These calculated values have been blurred a little, so none is exact

## monoclinic HfO2 (P21/c), Al on Hf's site next to Si on Hf's site
approximate HSE06 results
remark: some electrons of Al_Hf–Si_Hf(-3) may be the host's own; some electrons of Si_Hf(-2) may be the host's own
binding energy (positive if they attract) (Al_Hf(-1) + Si_Hf(-2) → Al_Hf–Si_Hf(-3)): 0.31 eV

## 4H-SiC (P63mc), Al on Si's site next to Be on Si's site
approximate HSE06 results
binding energy (positive if they attract) (between neutral defects): 0.07 eV

## diamond cubic silicon (Fd-3m), substitutional N atom complexed with a H interstitial
approximate HSE06 results
binding energy (positive if they attract) (Fermi level at the conduction band's bottom): 2.08 eV

## corundum (aluminum oxide), Zn-on-Al substitution complexed with a H interstitial
approximate HSE06 results
binding energy (positive if they attract) (Fermi level at the conduction band's bottom): -0.11 eV